Estimates from a network trained on simulations for real and hypothetical materials (not first-principles results)

Fr4Al3Sn10P9 (P21/c); ML-r2SCAN+rVV10; estimated bandgap 1.03 eV
AgK2Sb (Cmcm), Te replacing Sb; ML-hybrid DFT (HSE06) (remark: further charges may be stable); charge-state transition level (+/0) referenced to the VBM 1.67 eV
NbPtFe(21-30) surface (P63/mmc); ML-DFT (r2SCAN); γ_surf 2.21 J/m^2
Bi6CdO15P2 (C2), Al replacing Cd, optimal growth conditions for forming the defect; ML-r2SCAN with HSE06 band edges (remark: further charges may be stable); defect formation energy at mid-gap -0.19 eV
RuScSi (Pnma); ML-DFT (r2SCAN); formation energy -0.92 eV per atom
amorphous Hf84K16 oxide; ML-DFT (r2SCAN) (remark: a learned potential made the glass); static relative permittivity 16.7
IrVSe4 (Cm); ML-r2SCAN+rVV10; modulus of elasticity in shear 25.0 GPa
amorphous NbN0.45O1.82/monolayer MoS2; ML-r2SCAN with hybrid band edges (remark: a learned potential made the glass; this method failed a lab check); electron injection barrier 0.17 eV
amorphous Zn52Ga39Sb9 oxide; ML-r2SCAN+rVV10 (remark: a learned potential made the glass); volumetric mass density 5.51 g/cm^3
Cr8SrCo7F40 (P1); ML-r2SCAN+U; formation energy -2.83 eV per atom
SiO2/HfO2 (amorphous, oxide dipole layer with Be/Ge = 50/50); ML-DFT (r2SCAN) (remark: a learned potential made the glass; this method failed a lab check; the HfO2 is largely crystalline); Vth change 0.089 V
Rb2HgO2 (I4/mmm), (001) surface, from the bulk band edges; ML-hybrid DFT (HSE06); ionization energy 3.77 eV
Nb4NiB (P4/mcc); ML-DFT (r2SCAN); plasma frequency ωp 2.84 eV
YAlSnTe (P-3m1), (10-11) surface; ML-DFT (r2SCAN); γ_surf 0.44 J/m^2
Pb2Sn9Cu9Mg5Y6 (Pmma); ML-DFT (r2SCAN); bulk modulus 76 GPa
KTa0.25Nb0.75O3/SrTiO3 on LaGa0.5Sc0.5O3(001); an ML model of a dielectric-dependent hybrid+SOC (remark: this method failed a lab check); conduction band lineup (SrTiO3 measured from KTa0.25Nb0.75O3) 0.60 eV